Learned estimates of DFT results for known or invented materials (not first-principles results):

Calculations on the (001) surface plane of copper tetracyanonickelate (Cmcm) with an ML model of the study of adsorption in HSE06+D4 (starting from r²SCAN's structures) yield a ΔE_ads(CO) at the HSE06-D4 level of -0.2 eV.

Calculations on melt-quenched amorphous Si0.52La0.37Sr0.07Y0.04O1.364N0.241 with an ML model of a learned potential yield a density (d) of 4.4 g/cm^3.

With ML-r²SCAN+rVV10, we obtain for melt-quenched amorphous Al35Se56S9 (remark: a learned potential made the glass) an elastic modulus (E) of 34 GPa.

With ML-r²SCAN, we obtain for the (100) surface plane of YAgGa (P21/c) a work function Φ of 3.1 eV.